Task: estimate the ML-r²SCAN+rVV10 result for Sn(101) [I4₁/amd] on top of Nb₂AlC(0001) [P6₃/mmc] (remark: this method failed a lab check).
Answer: work of separation 3.33 J/m²

Q: What does ML-r²SCAN+rVV10 give for NbIr(100) [P4/mmm] on top of TiAl₃(101) [I4/mmm] (remark: this method failed a lab check)?
A: The work of separation is 5.04 J/m².

Q: What does ML-r²SCAN+rVV10 give for InAs(110) [F-43m] on top of MoS₂(0001) [P6₃/mmc] (remark: this method failed a lab check)?
A: The work of separation is 0.24 J/m².

Task: estimate the ML-r²SCAN+rVV10 result for BP(111)B [F-43m] on top of SnSe₂(0001) [P-3m1] (remark: this method failed a lab check).
Answer: work of separation 0.82 J/m²

Q: What does ML-r²SCAN+rVV10 give for HfGeO₄(001) [I4₁/a] on top of InP(110) [F-43m] (remark: this method failed a lab check)?
A: The work of separation is 0.53 J/m².

Task: estimate the ML-r²SCAN+rVV10 result for Pt(111) [Fm-3m] on top of Ca₂Ta₂O₇(110) [Fd-3m], lattice match 2 (remark: this method failed a lab check).
Answer: work of separation 0.94 J/m²

Q: What does ML-r²SCAN+rVV10 give for MoSe₂(0001) [P6₃/mmc] on top of MgBr₂(0001) [P-3m1], lattice match 2 (remark: this method failed a lab check)?
A: The work of separation is 0.23 J/m².

Task: estimate the ML-r²SCAN+rVV10 result for I4/mcm Ta2Ni(101) on P-3m1 AgScSe2(10-12) (remark: this method failed a lab check).
Answer: work of separation 2.56 J/m²

Task: estimate the ML-r²SCAN+rVV10 result for DyCl₃(001) [Cmcm] on top of GaN(11-20) [P6₃mc] (remark: this method failed a lab check).
Answer: work of separation 0.36 J/m²

Task: estimate the ML-r²SCAN+rVV10 result for TiGa₃(001) [I4/mmm] on top of CuAlTe₂(110) [I-42d] (remark: this method failed a lab check).
Answer: work of separation 1.32 J/m²

Task: estimate the ML-r²SCAN+rVV10 result for Pb₂O₃(100) [P2₁/c] on top of SrCaSn(001) [Pnma] (remark: this method failed a lab check).
Answer: work of separation 2.09 J/m²

Q: What does ML-r²SCAN+rVV10 give for MoTe₂(0001) [P6₃/mmc] on top of GeO₂(100) [P4₂/mnm] (remark: this method failed a lab check)?
A: The work of separation is 0.33 J/m².

Task: estimate the ML-r²SCAN+rVV10 result for Li₂S(111) [Fm-3m] on top of Mo₂GaC(0001) [P6₃/mmc] (remark: this method failed a lab check).
Answer: work of separation 1.45 J/m²

Task: estimate the ML-r²SCAN+rVV10 result for Ni₃Si(110) [Pm-3m] on top of HfZrO₄(001) [P2₁] [ferroelectric hafnia (100)], lattice match 3 (remark: this method failed a lab check).
Answer: work of separation 2.01 J/m²

Q: What does ML-r²SCAN+rVV10 give for Pd₄S(001) [P-42₁c] on top of ZrO₂(100) [P4₂/nmc], lattice match 2 (remark: this method failed a lab check)?
A: The work of separation is 1.66 J/m².

Task: estimate the ML-r²SCAN+rVV10 result for LiRhO₂(10-14) [R-3m] on top of KLaO₂(0001) [R-3m] (remark: this method failed a lab check).
Answer: work of separation 0.41 J/m²

Task: estimate the ML-r²SCAN+rVV10 result for P213 CoSi(111) on Cmcm Ta3N5(001) (remark: this method failed a lab check).
Answer: work of separation 2.83 J/m²

Task: estimate the ML-r²SCAN+rVV10 result for Ta(111) [Im-3m] on top of SnO₂(100) [P4₂/mnm] (remark: this method failed a lab check).
Answer: work of separation 4.33 J/m²

Q: What does ML-r²SCAN+rVV10 give for CdBr₂(0001) [P6₃mc] on top of FeAs₂(010) [Pnnm] (remark: this method failed a lab check)?
A: The work of separation is 0.20 J/m².

Q: What does ML-r²SCAN+rVV10 give for WO₃(001) [P4/nmm] on top of CuBS₂(110) [I-42d] (remark: this method failed a lab check)?
A: The work of separation is 0.44 J/m².

Q: What does ML-r²SCAN+rVV10 give for SrH₂(001) [Pnma] on top of KMgH₃(100) [Pm-3m] (remark: this method failed a lab check)?
A: The work of separation is 0.61 J/m².

Q: What does ML-r²SCAN+rVV10 give for Pnma SrTa2O6(100) on P4/nmm LaOF(101) (remark: this method failed a lab check)?
A: The work of separation is 1.44 J/m².

Task: estimate the ML-r²SCAN+rVV10 result for Pm-3m YPd3(100) on Pnma Sr2Si(010) (remark: this method failed a lab check).
Answer: work of separation 2.54 J/m²

Q: What does ML-r²SCAN+rVV10 give for Ag(110) [Fm-3m] on top of AlN(11-20) [P6₃mc] (remark: this method failed a lab check)?
A: The work of separation is 1.13 J/m².